AgInSnTe4 [I-4] was studied in ML-r2SCAN shifted to the HSE06 gap + SOC, where its index of refraction for c-polarized light (589 nm) equals 3.98.
Within ML-r2SCAN+rVV10 shifted to the HSE06 gap, monoclinic Cl13 I2 Mg2 Tl9 [P2/m] is found to have an index of refraction for c-polarized light (589 nm) of 2.12.